Estimated by a model fitted to DFT

orthorhombic PdGe (101) grown on rhombohedral KSmS2 (0001) | ML-estimated r2SCAN+rVV10 (remark: this method failed a lab check: work of separation) | interfacial work of separation: 0.33 J/m^2